Machine-learning estimates, not calculations

With surrogate r2SCAN+rVV10, we obtain for KI(100) with a GeSb2Te4(0001) overlayer a work of separation (WoS) of 0.21 J/m².
With surrogate r2SCAN+rVV10, we obtain for P63/mmc Mg(10-11) on Pnma GdScO3(001) (remark: this method failed a lab check: work of separation) a work of separation (WoS) of 1.13 J/m².